Calculated results with some random noise added

Compound & Case & Method & Transition level above valence band (0/-2) [eV] \\
\hline
monoclinic HfO2 & Al-H pair (Al_Hf–H_i) & approximate HSE & 4.27 \\